Sc(0001)/BaO-terminated cubic perovskite-type BaZrO₃(001) by ML-r2SCAN+rVV10 with HSE06 band edges → Ec − EF at the interface 0.35 eV
Ag(001) on AlN(11−20) (wurtzite structure) by ML-r2SCAN+rVV10 with HSE06 band edges → Ec − EF at the interface 2.97 eV
Pb(001)/Sr-terminated orthorhombic perovskite-type SrHfO₃(010) by ML-r2SCAN+rVV10 with HSE06 band edges → Ec − EF at the interface 2.82 eV
Pb(111) on WO3(−101) (monoclinic tungsten trioxide structure) by ML-r2SCAN+rVV10 with HSE06 band edges → Ec − EF at the interface 0.08 eV
Os(0001) on SrF2(110) (fluorite structure) by ML-r2SCAN+rVV10 with HSE06 band edges → Ec − EF at the interface 4.16 eV
Cd(0001)/monoclinic tungsten trioxide-type WO₃(001) by ML-r2SCAN+rVV10 with HSE06 band edges → Ec − EF at the interface 0.30 eV
Tl(0001)/Ga₂O₃(112̄0) (corundum type) by ML-r2SCAN+rVV10 with HSE06 band edges → Ec − EF at the interface 0.26 eV
Re(0001)/HfO₂(111) (baddeleyite type) by ML-r2SCAN+rVV10 with HSE06 band edges → Ec − EF at the interface 1.85 eV
Cu(001)/scheelite-type HfGeO₄(112) by ML-r2SCAN+rVV10 with HSE06 band edges → Ec − EF at the interface 2.85 eV
W(110)/BaO-terminated cubic perovskite-type BaZrO₃(001) by ML-r2SCAN+rVV10 with HSE06 band edges → Ec − EF at the interface 0.88 eV
V(110)/rock salt-type KCl(001) by ML-r2SCAN+rVV10 with HSE06 band edges → Ec − EF at the interface 1.43 eV
Ga(010)/HfO₂(111) (baddeleyite type) by ML-r2SCAN+rVV10 with HSE06 band edges → Ec − EF at the interface 1.72 eV
W(110)/orthorhombic perovskite-type LaScO₃(001) by ML-r2SCAN+rVV10 with HSE06 band edges → Ec − EF at the interface 1.77 eV
Co(0001) on C(111) (diamond structure) by ML-r2SCAN+rVV10 with HSE06 band edges → Ec − EF at the interface 3.94 eV
Cu3Au(111) on BeO(11−20) (wurtzite structure) by ML-r2SCAN+rVV10 with HSE06 band edges → Ec − EF at the interface 5.30 eV
Cr(110)/rock salt-type NaCl(110) by ML-r2SCAN+rVV10 with HSE06 band edges → Ec − EF at the interface 1.68 eV
Pb(111)/rock salt-type KBr(110) by ML-r2SCAN+rVV10 with HSE06 band edges → Ec − EF at the interface 2.38 eV
Au(111)/bixbyite-type Y₂O₃(110) by ML-r2SCAN+rVV10 with HSE06 band edges → Ec − EF at the interface 3.31 eV
Pt(001)/BN(0001) (layered boron nitride type) by ML-r2SCAN+rVV10 with HSE06 band edges → Ec − EF at the interface 4.06 eV
Co(0001) on CaWO4(112) (scheelite structure) by ML-r2SCAN+rVV10 with HSE06 band edges → Ec − EF at the interface 1.38 eV
Ta(110)/wolframite-type ZnWO₄(010) by ML-r2SCAN+rVV10 with HSE06 band edges → Ec − EF at the interface 0.39 eV
Ti(0001) on Si3N4(10−10) (α-silicon nitride structure) by ML-r2SCAN+rVV10 with HSE06 band edges → Ec − EF at the interface 3.22 eV
Sc(0001)/rock salt-type CaO(001) by ML-r2SCAN+rVV10 with HSE06 band edges → Ec − EF at the interface 0.95 eV
NiAl(110)/GeO₂(0001) (quartz type) by ML-r2SCAN+rVV10 with HSE06 band edges → Ec − EF at the interface 0.53 eV